Calculated results with some random noise added

| Compound | Case | Theory | E(−/0) - E_VBM [eV] |
|---|---|---|---|
| baddeleyite-type hafnium oxide | W_Hf center | approximate DFT-HSE06 | 4.77 |